These calculated values have been blurred a little, so none is exact.

According to approximate HSE06 + SOC, the conduction band discontinuity ΔEc (positive if higher in Al0.5Ga0.5As) for In0.125Al0.875P/Al0.5Ga0.5As on In0.3125Al0.6875P(001) equals 0.5 eV.
Next is Si0.40625Ge0.59375/Si0.03125Ge0.96875 on Ge(001), where approximate HSE06 + SOC puts the conduction band discontinuity ΔEc (positive if higher in Si0.03125Ge0.96875) at 0.06 eV.
Evaluating the conduction band discontinuity ΔEc (positive if higher in InAs0.125Sb0.875) for In0.8125Al0.1875Sb/InAs0.125Sb0.875 on In0.8125Al0.1875Sb(001) (remark: a layer has next to no gap) with approximate HSE06 + SOC gives about -0.36 eV.
The table lists the approximate dielectric-dependent hybrid + SOC conduction band discontinuity ΔEc (positive if higher in SrTiO3) for a PbHfxTi1−xO3 (x = 0.5)/SrTiO3 heterostructure, pseudomorphic on SrTiO3(001) (remark: this method failed a lab check: barrier for electrons) as -0.59 eV.
Modelling an In0.4375Ga0.5625As0.9375Sb0.0625/GaAs1−xSbx (x = 0.5) heterostructure, pseudomorphic on InP(001) with approximate HSE06 + SOC, one finds that the conduction band discontinuity ΔEc (positive if higher in GaAs0.5Sb0.5) is 0.4 eV.
The approximate HSE06 + SOC value of the conduction band discontinuity ΔEc (positive if higher in Si0.84375Ge0.15625) for a Ge/Si1−xGex (x = 0.15625) heterostructure, pseudomorphic on Si0.9375Ge0.0625(110) is -0.33 eV.
Going by approximate HSE06 + SOC, the conduction band discontinuity ΔEc (positive if higher in Al0.8125Ga0.1875As) for a GaAs/AlxGa1−xAs (x = 0.8125) heterostructure, pseudomorphic on GaAs(110) should be 0.40 eV.
With the approximate HSE06 + SOC functional, the conduction band discontinuity ΔEc (positive if higher in InAs0.0625P0.9375) for an InxGa1−xAs (x = 0.625)/InAs1−xPx (x = 0.9375) heterostructure, pseudomorphic on InP(001) works out to about 0.05 eV.
Method: approximate HSE06 + SOC; property: conduction band discontinuity ΔEc (positive if higher in AlSb); structure: InP0.625Sb0.375/AlSb on In0.0625Al0.9375Sb(001); value: 1.30 eV.
Q: What is the approximate HSE06 + SOC conduction band discontinuity ΔEc (positive if higher in GaAs) for a GaP/GaAs heterostructure, pseudomorphic on AlAs0.5P0.5(001)? A: about 0.22 eV.
The approximate HSE06 + SOC value of the conduction band discontinuity ΔEc (positive if higher in GaAs0.875Sb0.125) for AlAs0.875Sb0.125/GaAs0.875Sb0.125 on AlAs0.875Sb0.125(001) is about -0.41 eV.
Note that the approximate HSE06 + SOC conduction band discontinuity ΔEc (positive if higher in GaAs) for an InxGa1−xP (x = 0.4375)/GaAs heterostructure, pseudomorphic on Al0.0625Ga0.9375As(001) is -0.04 eV.
If you need the conduction band discontinuity ΔEc (positive if higher in In0.375Ga0.625As) for GaP0.3125Sb0.6875/In0.375Ga0.625As on InP(110), approximate HSE06 + SOC gives -0.78 eV.
Our approximate HSE06 + SOC estimate of the conduction band discontinuity ΔEc (positive if higher in Ge0.96875Sn0.03125) for a GaAs1−xSbx (x = 0.625)/Ge1−xSnx (x = 0.03125) heterostructure, pseudomorphic on GaAs0.6875Sb0.3125(110) (remark: this method failed a lab check: barrier for electrons) is about -0.5 eV.
The approximate HSE06 + SOC number for the conduction band discontinuity ΔEc (positive if higher in AlSb) of InAs/AlSb on InAs(110) is 1.33 eV.
Modelling AlAs0.5625Sb0.4375/In0.5Ga0.5As on InP(001) with approximate HSE06 + SOC, one finds that the conduction band discontinuity ΔEc (positive if higher in In0.5Ga0.5As) is -0.88 eV.
The predicted conduction band discontinuity ΔEc (positive if higher in In0.9375Ga0.0625As) for an InAs1−xPx (x = 0.3125)/InxGa1−xAs (x = 0.9375) heterostructure, pseudomorphic on InAs0.6875P0.3125(110), using approximate HSE06 + SOC, is -0.29 eV.
